Calculated results with some random noise added

| Formula | Symmetry | Case | Functional | Remark | Result |
|---|---|---|---|---|---|
| 4H-SiC | P63mc | B on C's site next to vanadium (V, which isn't a vacancy) on Si's site | approximate HSE06 | - | E_b (neutral pair from neutral constituents, energy cost of separating the pair) 1.32 eV |
| monoclinic ZrO2 | P21/c | Ga in place of one Zr atom next to substitutional Sc on the Zr sublattice | approximate HSE06 | the host may rearrange around Ga_Zr–Sc_Zr(0) | binding energy in the neutral charge state 0.94 eV |